Surrogate-model predictions

ML-r2SCAN meta-GGA predicts that Si migration by the interstitial mechanism in Ge in Fd-3m (diamond-cubic, charge 0) has a migration barrier of 0.63 eV.
surrogate HSE06 hybrid DFT predicts that V_Si-mediated Cl_Si diffusion in 3C-carborundum (q=+1) has a migration barrier of 5.9 eV.
ML-estimated HSE06 hybrid DFT gives La migration by the vacancy mechanism in Ga2O3 in C2/m (β-phase, on Ga's site, paired with a vacancy of Ga, charge -3) a migration barrier of 2.46 eV.
ML-predicted r2SCAN meta-GGA predicts that Ca_i migration in rhombohedral yttrium oxide fluoride (q=+2) has a migration barrier of 1.94 eV.
ML-estimated r2SCAN meta-GGA predicts that V_Ga-mediated W_Ga diffusion in zinc-blende gallium(III) antimonide (q=0) has a migration barrier of 1.95 eV.
ML-estimated r2SCAN meta-GGA gives Al_i migration in zinc-blende indium monophosphide (q=+1) a migration barrier of 1.23 eV.
estimated r2SCAN meta-GGA predicts that Sb_i migration in zircon-type ZrSiO4 (q=-1) has a migration barrier of 0.51 eV.
ML-predicted r2SCAN meta-GGA gives Be_i migration in bulk 2H-tungsten(IV) sulfide (q=+2) a migration barrier of 0.59 eV.
estimated r2SCAN meta-GGA gives Si_i migration in zinc-blende ZnS (q=0) a migration barrier of 0.82 eV.
surrogate r2SCAN meta-GGA predicts that Sr migration by the vacancy mechanism in BN in F-43m (zinc-blende, on B's site, paired with a vacancy of B, charge -4) has a migration barrier of 3.67 eV.
ML-predicted r2SCAN meta-GGA predicts that Fe_i migration in α-quartz germanium(IV) oxide (q=0) has a migration barrier of 0.41 eV.
ML-estimated r2SCAN meta-GGA predicts that V_As-mediated F_As diffusion in zinc-blende aluminium arsenide (q=-1) has a migration barrier of 2.52 eV.
ML-HSE06 hybrid DFT gives C_i migration in rutile tin(IV) oxide (q=+2) a migration barrier of 1.32 eV.
estimated HSE06 hybrid DFT gives Si_i migration in zinc-blende boron monoarsenide (q=+4) a migration barrier of 2.63 eV.
ML-estimated r2SCAN meta-GGA predicts that Ag migration by the vacancy mechanism in C in Fd-3m (diamond-cubic, on C's site, paired with a vacancy of C, charge 0) has a migration barrier of 7.92 eV.
ML-predicted r2SCAN meta-GGA predicts that V_Ta-mediated Ba_Ta diffusion in WC-type tantalum(III) nitride has a migration barrier of 4.17 eV.
surrogate HSE06 hybrid DFT predicts that the Br–vacancy pair moving on the As sublattice in GaAs (gallium arsenide) (singly positive) has a migration barrier of 2.73 eV.
ML-r2SCAN meta-GGA predicts that I_i migration in corundum aluminum(III) oxide (q=-1) has a migration barrier of 1.57 eV.
ML-r2SCAN meta-GGA predicts that Ga_i migration in zircon-type hafnium(IV) silicate (q=-1) has a migration barrier of 0.49 eV.
surrogate HSE06 hybrid DFT predicts that Fe_i migration in cuprite red copper oxide (q=0) has a migration barrier of 0.53 eV.
surrogate HSE06 hybrid DFT gives V_O-mediated N_O diffusion in monoclinic hafnium(IV) oxide (q=-1) a migration barrier of 3.17 eV.
ML-HSE06 hybrid DFT predicts that N_i migration in bixbyite scandium sesquioxide (q=-1) has a migration barrier of 1.64 eV.
ML-estimated HSE06 hybrid DFT gives As migration by the interstitial mechanism in WSe2 in P63/mmc (bulk 2H, charge +1) a migration barrier of 1.02 eV.
ML-predicted HSE06 hybrid DFT gives V_O-mediated As_O diffusion in tetragonal strontium titanium trioxide (q=+1) a migration barrier of 1.38 eV.